- Ba3Si4As6 in P21/m, Se on As's site: ML-r²SCAN with HSE06 band edges (remark: further charges may be stable) acceptor ionization energy (0/-) 1.2 eV